1. Pd2Hf3Tb4Na4O18 (No. 185): ML-DFT-r2SCAN Tr(κL)/3 of the isotopically pure material at 300 K (BTE, r2SCAN functional) 3 W m-1 K-1
2. Sr2Ni3O8 (C2/m), at 300 K: ML-r2SCAN+U lattice contribution to thermal conductivity in the isotopically pure limit 14 W m-1 K-1